# Values estimated by a neural network (not calculations)

Calculations on the HfSiO4(100)/Zn3P2(001) heterojunction with ML-r2SCAN+rVV10 with HSE06 band edges yield a valence band offset (HfSiO4 relative to Zn3P2) of -5.17 eV.

With ML-HSE06 + spin-orbit coupling, we obtain for ZnO/Al0.3125Ga0.6875N on GaN(0001) (remark: this method failed a lab check) a conduction band offset (Al0.3125Ga0.6875N relative to ZnO) of 0.73 eV.

Calculations on Li7N2H (R-3m) with ML-r²SCAN yield a static dielectric constant of 11.6.

Calculations on V_S migration in Hg3Ga2S6 (No. 146) (ion charge: 2, path: the easiest) with ML-HSE06 on a learned potential's paths yield an activation barrier for hopping of 0.87 eV.

With ML-r2SCAN+rVV10, we obtain for amorphous C89N4Si7 at 2.926 g/cm³ (remark: a learned potential made the glass) a Young's modulus E of 501 GPa.

With ML-r²SCAN, we obtain for SrGaAs (No. 62) an incompressibility of 46.3 GPa.

Calculations on Ca6La4Al5Ga12Ag9 (No. 2) with ML-r²SCAN yield an estimated electronic band gap of 0.00 eV.

With ML-r²SCAN, we obtain for Al7HfO12 (R-3) a ρ(300 K) of 40.0 uOhm cm.

With ML-r2SCAN with HSE06's shift, we obtain for amorphous Sb6Te94 (remark: a learned potential made the glass; this method failed a lab check) an estimated optical band gap (Tauc) of 0.45 eV.

Calculations on R-3c IrF3(10-14) on I-42d CuGaSe2(110) with ML-r2SCAN+rVV10 (remark: this method failed a lab check) yield a work of separation per unit area of 1.99 J m⁻².

With ML-r2SCAN+U, we obtain for AlTbCuZrO6 (No. 11) (remark: without LO-TO splitting) a maximum zone-center phonon frequency (no LO-TO splitting) of 779 1/cm.

Calculations on Cmc21 Sr2Nb2O7(010) on Pnma SrZrO3(001) with ML-r2SCAN+rVV10 with HSE06 band edges yield a valence band offset (Sr2Nb2O7 relative to SrZrO3) of -0.68 eV.

With ML-r2SCAN+rVV10, we obtain for PbMn2O2F8 (P-1) a m_e* of 3.7 mₑ.

With ML-r²SCAN, we obtain for amorphous Al73Y15Si6Sc6 oxide (remark: a learned potential made the glass) an energy of formation per atom of -3.25 eV atom⁻¹.

Calculations on the Ti_Al defect in Al2GeSe (No. 122) with ML-HSE (remark: further charges may be stable) yield a donor level (+/0) above E_v of 0.48 eV.

Calculations on amorphous Sr53P47 oxide with ML-r2SCAN with HSE06's shift (remark: a learned potential made the glass; this method failed a lab check) yield an estimated optical band gap (Tauc) of 6.36 eV.

Calculations on P2O2S (No. 166) with ML-HSE06+D3 yield an optical dielectric constant of 4.26.

Calculations on a-Te0.5Ge0.21Si0.19Ga0.1 with an ML model of a learned potential yield a volumetric mass density of 4.76 g/cc.

Calculations on the AlGaN2(10-10)/YSe interface with ML-r2SCAN with HSE06 band edges (remark: this method failed a lab check) yield a Schottky barrier Φ_n of 1.63 eV.

With ML-r²SCAN, we obtain for the neutral V_C defect in In2(CO3)3 (No. 199) (C-rich) a formation enthalpy of 7.11 eV.

Calculations on the a-HfO2–YBa interface with ML-r²SCAN (remark: a learned potential made the glass) yield a work of adhesion W_ad for rigid separation of 2.69 J m⁻².

Calculations on Ba3Ir on amorphous HfO2 with 4.5 O/nm² between them with ML-r²SCAN (remark: a learned potential made the glass) yield a work of adhesion W_ad for rigid separation of 2.58 J m⁻².

With ML-r²SCAN, we obtain for a Mn4Cu2Au2Bi(100) slab (No. 139) an electron work function of 4.20 eV.

With an ML model of a dielectric-dependent hybrid + spin-orbit coupling, we obtain for Ba0.5Sr0.5Zr0.75Ti0.25O3/PbZr0.5Sn0.5O3 on PbZr0.25Ge0.75O3(001) (remark: this method failed a lab check) a valence band offset (Ba0.5Sr0.5Zr0.75Ti0.25O3 relative to PbZr0.5Sn0.5O3) of -0.97 eV.